| crystal | method | remark | electron barrier from the first layer into the second [eV] |
|---|---|---|---|
| Hg0.375Cd0.625Se0.5625Te0.4375–Hg0.5Cd0.5Te heterointerface grown on In0.6875Ga0.3125Sb(001) | ML-HSE06 + SOC | this method failed a lab check | 0.2 |
| InAs0.1875P0.8125–Al0.5625Ga0.4375As heterointerface grown on GaAs(001) | ML-HSE06 + SOC | this method failed a lab check | 0.6 |